Predictions of a model fitted to DFT for real and hypothetical materials (not first-principles results).

We ran ML-r2SCANh on Cu2AlTm6S12 (space group Cc) and found that its high-frequency dielectric constant is 6.62.